Compound, Symmetry, System, Functional, Result
SnB3O6, P2_1/c, -, ML-r2SCAN + spin-orbit coupling, spin-splitting parameter α of the valence band 0.0000 eV Å
UIr2Zn, P4/mmm, -, ML-DFT-r2SCAN, predicted energy gap including spin-orbit interaction 0.00 eV
KTaO4, I41md, neutral O vacancy, ML-DFT-r2SCAN, net magnetic moment of the vacancy supercell relative to the pristine supercell -0.020 μB
KIrPbH6, F-43m, -, ML-r2SCAN shifted to the HSE06 gap + spin-orbit coupling, η_max of an ideal 0.5 μm thick solar cell (direct transitions only) 3.4 %